# Values estimated by a neural network for known or invented materials (not simulated directly)

ML-r2SCAN+U gives trigonal MgNi2CrO6 (space group P3m1) a Js of 0.167 T.
ML-r2SCAN predicts that trigonal CaLaAu2Sn2 (space group P-3m1) has a volume per atom of 25.7 Å^3/atom.
ML-r2SCAN+rVV10 with HSE06 band edges gives the P-43m Cu3NbSe4(100)/Pm-3m RbMnF3(100) interface an Ec(Cu3NbSe4) - Ec(RbMnF3) of -2.52 eV.
ML-r2SCAN+rVV10 gives Ca3Ge4Te8 (space group C2/m) a cohesive energy Ec including the spin-orbit interaction of 3.38 eV atom⁻¹.
ML-r2SCAN predicts that tetragonal SrCa2Si9NiIr2 (space group I4mm) has a volume per atom of 17.7 Å^3/atom.
ML-r2SCAN gives hexagonal SmSnSr (space group P-62m) (remark: 4f levels left out) an estimated band gap with SOC of 0.00 eV.
ML-r2SCAN predicts that tetragonal Hf2AsAl2 (space group P4/mbm) has a real part of the relative permittivity at 633 nm of 3.8.
ML-r2SCAN+rVV10 gives Ba14Sc7Bi17Pd7Pb (space group Cm) a stiffness matrix element C11 of 64 GPa.